Surrogate-model predictions (not first-principles results):

ML-r2SCAN+rVV10 gives In4Se4Sn (#205) a static dielectric constant ε0 of 13.
ML-r2SCAN with HSE06 band edges gives Sn on Bi's site in Zr3Ir4Bi4 (I-42m) (remark: further charges may be stable) an ε(1+/0) − Ev of 0.1 eV.